Calculated results with some random noise added

With approximate HSE06 hybrid DFT, we obtain for Fe on Ga's site next to Si on Ga's site in β-Ga2O3 in C2/m a binding energy E$_b$ ((Fe$_\text{Ga}$–Si$_\text{Ga}$)$^{1+}$ from Fe$_\text{Ga}^{0}$ + Si$_\text{Ga}^{1+}$, energy cost of separating the pair) of 0.12 eV.